Q: What does ML-r2SCAN+rVV10 give for RbPuSc<sub>12</sub>FeSi<sub>3</sub>S<sub>9</sub> in R-3m?
A: The Fermi-level DOS including spin-orbit effects is 0.342 per eV per atom.

Q: What does ML-r2SCAN meta-GGA give for Cs<sub>2</sub>Tl<sub>4</sub>O<sub>7</sub> in P-31m?
A: The m<sub>h</sub>* (ab plane) is 2.86 m_e.

Task: estimate the ML-r2SCAN meta-GGA result for TiMnMoAl in P4mm.
Answer: ε<sub>2</sub>^inter(2 eV) 31.2

Task: estimate the ML-r2SCAN meta-GGA result for Sc<sub>3</sub>Mg<sub>2</sub>Zn<sub>7</sub> in R-3m.
Answer: real part ε<sub>1</sub> of the complex permittivity for 633 nm light -3.9

Task: estimate the ML-r2SCAN+U shifted to the HSE06 gap result for Bi<sub>5</sub>V<sub>2</sub>O<sub>12</sub> in C2.
Answer: long-wavelength refractive index 2.42

Q: What does ML-r2SCAN meta-GGA give for Fe2HgSe4 in I-42d?
A: The predicted direct-gap volume deformation potential a<sub>V</sub> is 0.85 eV.

Q: What does ML-r2SCAN with spin–orbit coupling give for TlTaSi<sub>3</sub>O<sub>9</sub> in P-6c2?
A: The spin-splitting energy ΔE (VB) is 0.44 meV.

Task: estimate the ML-r2SCAN+rVV10 shifted to the HSE06 gap result for Ca2MnBr6 in P-31m.
Answer: long-wavelength refractive index 1.82

Task: estimate the ML-r2SCAN meta-GGA result for a Sr<sub>2</sub>ZnZrS<sub>5</sub>(1 0 0) slab in Cmc2<sub>1</sub>.
Answer: predicted E<sub>g</sub>(surface) 1.03 eV

Task: estimate the ML-r2SCAN+rVV10 result for Sr<sub>4</sub>ZnCuNi<sub>2</sub>P<sub>4</sub> in I4/mmm.
Answer: transverse elastic wave velocity v<sub>t</sub> 2.82 km s⁻¹

Q: What does ML-r2SCAN+rVV10 shifted to the HSE06 gap give for K<sub>9</sub>Ac<sub>3</sub>La<sub>4</sub>Ce<sub>2</sub>Te<sub>18</sub> in P2<sub>1</sub>/c?
A: The long-wavelength refractive index is 2.22.

Q: What does ML-r2SCAN+rVV10 give for RbAg<sub>2</sub>TaS<sub>4</sub> in Ama2?
A: The zero-point energy is 31.2 meV per atom.

Task: estimate the ML-r2SCAN meta-GGA result for TiSnO<sub>4</sub> in I-4m2.
Answer: predicted minimum direct band gap 2.94 eV

Q: What does ML-HSE06 hybrid DFT give for Hf<sub>3</sub>Se<sub>2</sub>S<sub>4</sub> in Pnnm?
A: The predicted band gap with SOC is 1.46 eV.

Task: estimate the ML-r2SCAN meta-GGA result for MgRu<sub>2</sub>B<sub>3</sub> in Cmcm.
Answer: saturation magnetic polarisation J<sub>s</sub> 0.019 T

Task: estimate the ML-r2SCAN meta-GGA result for MgMnNiCu in C222.
Answer: total solar absorptance of an opaque surface 36.2 %

Q: What does ML-r2SCAN meta-GGA give for Li<sub>4</sub>ScAl<sub>3</sub>Se<sub>8</sub> in P1?
A: The B/G ratio is 2.15.

Q: What does ML-r2SCAN meta-GGA give for Lu4V2Cu2Pd2O17 in Cmmm?
A: The stiffness coefficient c<sub>13</sub> is 127 GPa.

Task: estimate the ML-r2SCAN meta-GGA result for Pd<sub>3</sub>Zn<sub>2</sub>Al in Cmmm.
Answer: ε<sub>2</sub>^inter(3 eV) 6.31

Q: What does ML-r2SCAN meta-GGA give for LaSc<sub>2</sub>MgO in P4/mmm?
A: The reflectivity at 650 nm is 54.7 %.

Task: estimate the ML-r2SCAN shifted to the HSE06 gap result for Mg3CdO4 in Cm.
Answer: direct optical absorption coefficient α at λ = 589 nm 0.0 per μm

Task: estimate the ML-r2SCAN meta-GGA result for Ti<sub>7</sub>TaFe<sub>8</sub> in Pm-3m.
Answer: localised surface plasmon Q factor (−ε<sub>1</sub>/ε<sub>2</sub>) for 633 nm light 0.00

Q: What does ML-r2SCAN and r2SCAN+rVV10 give for Y<sub>2</sub>S<sub>3</sub> in C2?
A: The ε<sub>ion</sub> is 9.3.

Task: estimate the ML-r2SCAN+U result for BaAlMgF6 in P312 (at 300 K).
Answer: C<sub>v</sub>-weighted anharmonic phonon linewidth as % of frequency 4.36